Surrogate-model predictions

At the ML-predicted r2SCAN+rVV10 level, BiOBr(001) on a Si(100) substrate shows a work of interfacial separation of 0.32 J/m^2.
At the ML-predicted r2SCAN+rVV10 level, Bi₂Te₃(0001) on a Rh₂O₃(100) substrate shows a work of interfacial separation of 0.97 J/m^2.
At the ML-predicted r2SCAN+rVV10 level, SiTe₂(0001) on a SrSe(100) substrate (remark: this method failed a lab check: work of separation) shows a work of interfacial separation of 0.33 J/m^2.
At the ML-predicted r2SCAN+rVV10 level, I4/mcm Nb5Ge3(101) on I41/amd TiO2(101) (remark: this method failed a lab check: work of separation) shows a work of interfacial separation of 2.17 J/m^2.
At the ML-predicted r2SCAN+rVV10 level, Pt(111) on Mo₂C(101) (remark: this method has passed no lab check, and failed one on pairs that react) shows a work of separation (WoS) of 4.14 J/m^2.
At the ML-predicted r2SCAN+rVV10 level, P213 CoSi(100) on Cmc21 BaZnF4(010) (remark: this method failed a lab check: work of separation) shows a work of interfacial separation of 0.47 J/m^2.
At the ML-predicted r2SCAN+rVV10 level, Rh(001) on NiSi(210) (remark: this method has passed no lab check, and failed one on pairs that react) shows a work of separation (WoS) of 4.53 J/m^2.
According to ML-predicted r2SCAN+rVV10, Co₂FeSi(111) on a Pt(100) substrate has a work of interfacial separation of 5.49 J/m^2.
At the ML-predicted r2SCAN+rVV10 level, Ni₂In₃(011̄1) on a LaMg(100) substrate shows a work of interfacial separation of 2.14 J/m^2.
According to ML-predicted r2SCAN+rVV10, Nd₂O₂Se(011̄1) on a CuGaS₂(101) substrate has a work of interfacial separation of 0.66 J/m^2.
According to ML-predicted r2SCAN+rVV10, Ga(010) on MoN(101̄1) (remark: this method has passed no lab check, and failed one on pairs that react) has a work of separation (WoS) of 2.47 J/m^2.
According to ML-predicted r2SCAN+rVV10, Nb₃Pt(110) on a PrHg(110) substrate has a work of interfacial separation of 3.01 J/m^2.
At the ML-predicted r2SCAN+rVV10 level, CuAu(001) on a Zn₂SnO₄(001) [spinel (100)] substrate (remark: this method failed a lab check: work of separation) shows a work of interfacial separation of 2.02 J/m^2.
According to ML-predicted r2SCAN+rVV10, CoSi(100) on a PbSe(100) substrate (remark: this method failed a lab check: work of separation) has a work of interfacial separation of 1.41 J/m^2.
According to ML-predicted r2SCAN+rVV10, ScPd₃(100) on a NiAl(110) substrate has a work of interfacial separation of 3.57 J/m^2.
At the ML-predicted r2SCAN+rVV10 level, I4/mmm Pt2Si(101) on P63/mmc Dy(0001) shows a work of interfacial separation of 3.86 J/m^2.
At the ML-predicted r2SCAN+rVV10 level, Sc(0001) on SnO(001) (remark: this method failed a lab check: a work of adhesion's change between two substrates) shows a work of separation (WoS) of 1.25 J/m^2.
According to ML-predicted r2SCAN+rVV10, Fm-3m Ni(100) on Fd-3m Co3O4(100) (remark: this method failed a lab check: work of separation) has a work of interfacial separation of 2.99 J/m^2.
At the ML-predicted r2SCAN+rVV10 level, Nb₃Sn(100) on a ThSe(100) substrate shows a work of interfacial separation of 2.06 J/m^2.
According to ML-predicted r2SCAN+rVV10, Fm-3m Al(111) on P6422 TaSi2(10-10) has a work of interfacial separation of 2.75 J/m^2.
At the ML-predicted r2SCAN+rVV10 level, Ta(111) on a B₆O(0001) substrate (remark: this method failed a lab check: work of separation) shows a work of interfacial separation of 4.06 J/m^2.
According to ML-predicted r2SCAN+rVV10, LuIr₂(111) on a GdAlO₃(110) substrate (remark: this method failed a lab check: work of separation) has a work of interfacial separation of 2.24 J/m^2.
According to ML-predicted r2SCAN+rVV10, YSb(100) on a cubic CuI(100) substrate (remark: this method failed a lab check: work of separation) has a work of interfacial separation of 0.88 J/m^2.
At the ML-predicted r2SCAN+rVV10 level, PtGe(101) on a NbIr(110) substrate shows a work of interfacial separation of 3.97 J/m^2.